| Compound | Symmetry | Case | Theory | Ionization energy [eV] |
|---|---|---|---|---|
| CaSn₂O₅ | Cmcm, orthorhombic | (010) surface | ML-r2SCAN+U | 6.50 |